These calculated values have been blurred a little, so none is exact.

The approximate r2SCAN+rVV10 prediction for the ideal work of separation (W_sep) of a film of c-BN(110) on V2MoO8(010) is 3.1 J/m².
According to approximate r2SCAN+rVV10, the ideal work of separation (W_sep) for a film of Bi(0001) on Cr5B3(001) equals 2.45 J/m².
Based on approximate r2SCAN+rVV10, the ideal work of separation (W_sep) for a film of Pd2Si(10-10) on TiW(110) [bcc (110)] is estimated at about 4.3 J/m².
In this work, the ideal work of separation (W_sep) for C2/c SrSiO3(10-1) on P63mc CdS(11-20) at the approximate r2SCAN+rVV10 level is 0.45 J/m².
If approximate r2SCAN+rVV10 is used for Pm-3m LuMg(100) on Cmcm InI(010) (remark: this method failed a lab check: work of separation), the resulting ideal work of separation (W_sep) is about 1.10 J/m².
Turning to Fm-3m ErAs(100) on I4/mmm Bi2O2Se(103) (remark: this method failed a lab check: work of separation), the approximate r2SCAN+rVV10 ideal work of separation (W_sep) amounts to 1.48 J/m².
If you need the ideal work of separation (W_sep) for a film of MoB(001) on MgTa2O6(100) (remark: this method failed a lab check: work of separation), approximate r2SCAN+rVV10 gives 1.4 J/m².
The ideal work of separation (W_sep) obtained with approximate r2SCAN+rVV10 for I41/amd ZrSiO4(100) on I4/mmm Bi2O2Te(101) is about 0.22 J/m².
The ideal work of separation (W_sep) obtained with approximate r2SCAN+rVV10 for Cmc21 Sr2Nb2O7(010) on Fd-3m Ge(110) is about 1.0 J/m².
Next is a film of Zr3O(0001) on Bi2MoO6(120) (remark: this method failed a lab check: work of separation), where approximate r2SCAN+rVV10 puts the ideal work of separation (W_sep) at about 4.70 J/m².
For a system consisting of a film of Ba2ZnN2(001) on ThOTe(001), the approximate r2SCAN+rVV10 ideal work of separation (W_sep) is 0.68 J/m².
Approximate r2SCAN+rVV10 predicts the separation work for Cu(001) on TiO2-ended BaTiO3(001) (cubic perovskite structure) (remark: this method failed a lab check: a work of adhesion's change between two substrates) to be about 1.2 J/m².
If you need the ideal work of separation (W_sep) for a film of BaMg2P2(0001) on BaAl2O4(0001), approximate r2SCAN+rVV10 gives 1.9 J/m².
For P63/mcm Hf5Al3N(10-10) on Pnma PtSi(101), the ideal work of separation (W_sep) at the approximate r2SCAN+rVV10 level of theory is 3.6 J/m².
Method: approximate r2SCAN+rVV10; property: ideal work of separation (W_sep); structure: a film of SrTiO3(110) on SrCN2(01-12); value: about 1.6 J/m².
The approximate r2SCAN+rVV10 functional places the ideal work of separation (W_sep) for Fm-3m InTe(100) on Fd-3m SrPd2(100) at about 1.76 J/m².
